According to ML-r2SCAN, the interface between Ti3Sb and amorphous zirconia, with 7 interfacial O atoms per nm² (remark: a learned potential made the glass) has a work of separation W_sep without relaxation of 3.48 J m-2.
According to ML-r2SCAN, the interface between BiTl and amorphous alumina (remark: a learned potential made the glass) has a work of separation W_sep without relaxation of 0.25 J m-2.
According to ML-r2SCAN, the interface between InW and amorphous alumina, with 2 interfacial O atoms per nm² (remark: a learned potential made the glass) has a work of separation W_sep without relaxation of 1.27 J m-2.
At the ML-r2SCAN level, the interface between crystalline scandium and amorphous zirconia (remark: a learned potential made the glass) shows a work of separation W_sep without relaxation of 5.22 J m-2.
At the ML-r2SCAN level, largely disordered WV on amorphous Al2O3 (remark: a learned potential made the glass) shows a work of separation W_sep without relaxation of 3.21 J m-2.
At the ML-r2SCAN level, the interface between Ti3Y and amorphous alumina (remark: a learned potential made the glass) shows a work of separation W_sep without relaxation of 3.92 J m-2.
At the ML-r2SCAN level, the interface between largely disordered BeW and amorphous hafnium silicate (remark: a learned potential made the glass) shows a work of separation W_sep without relaxation of 2.29 J m-2.
At the ML-r2SCAN level, crystalline W3AlC4 on amorphous Al2O3 (remark: a learned potential made the glass) shows a work of separation W_sep without relaxation of 1.39 J m-2.
According to ML-r2SCAN, the interface between Ir3Cd and amorphous silica (remark: a learned potential made the glass) has a work of separation W_sep without relaxation of 0.43 J m-2.
According to ML-r2SCAN, the interface between crystalline Nb3AlN4 and amorphous hafnium oxide (remark: a learned potential made the glass) has a work of separation W_sep without relaxation of 2.37 J m-2.
At the ML-r2SCAN level, the interface between NiPb and amorphous hafnium silicate (remark: a learned potential made the glass) shows a work of separation W_sep without relaxation of 0.15 J m-2.
According to ML-r2SCAN, Ta3Ru on amorphous ZrO2 (remark: a learned potential made the glass) has a work of separation W_sep without relaxation of 3.58 J m-2.
According to ML-r2SCAN, crystalline Hf3Al on amorphous ZrO2 with 2 O/nm² between them (remark: a learned potential made the glass) has a work of separation W_sep without relaxation of 4.30 J m-2.
According to ML-r2SCAN, the interface between ReMg and amorphous hafnium oxide (remark: a learned potential made the glass) has a work of separation W_sep without relaxation of 2.20 J m-2.
According to ML-r2SCAN, Hf3Fe on amorphous HfO2 (remark: a learned potential made the glass) has a work of separation W_sep without relaxation of 3.69 J m-2.
At the ML-r2SCAN level, the interface between crystalline Nb3HfC4 and amorphous alumina (remark: a learned potential made the glass) shows a work of separation W_sep without relaxation of 1.28 J m-2.
According to ML-r2SCAN, the interface between crystalline Ti3ScN4 and amorphous zirconia (remark: a learned potential made the glass) has a work of separation W_sep without relaxation of 1.98 J m-2.
According to ML-r2SCAN, the interface between crystalline Pt3ZrN4 and amorphous alumina (remark: a learned potential made the glass) has a work of separation W_sep without relaxation of 1.52 J m-2.
At the ML-r2SCAN level, Cd3Ba on amorphous ZrO2 (remark: a learned potential made the glass) shows a work of separation W_sep without relaxation of 1.66 J m-2.
According to ML-r2SCAN, Cd3Pb on amorphous HfO2 (remark: a learned potential made the glass) has a work of separation W_sep without relaxation of 0.44 J m-2.
At the ML-r2SCAN level, the interface between CdTi and amorphous hafnium oxide, with 4.5 interfacial O atoms per nm² (remark: a learned potential made the glass) shows a work of separation W_sep without relaxation of 3.38 J m-2.
At the ML-r2SCAN level, the interface between crystalline NbAlN2 and amorphous zirconia (remark: a learned potential made the glass) shows a work of separation W_sep without relaxation of 3.12 J m-2.
According to ML-r2SCAN, the interface between crystalline Ta3Zn and amorphous alumina, with 7 interfacial O atoms per nm² (remark: a learned potential made the glass) has a work of separation W_sep without relaxation of 2.01 J m-2.
At the ML-r2SCAN level, the interface between Pt3Rh and amorphous silica (remark: a learned potential made the glass) shows a work of separation W_sep without relaxation of 0.46 J m-2.